Surrogate-model predictions

orthorhombic ScAlN2(010) [wurtzite (10-10)]/trigonal AlPO4(0001) stack by ML-predicted r2SCAN+rVV10 → work of separation per unit area 2.44 J/m²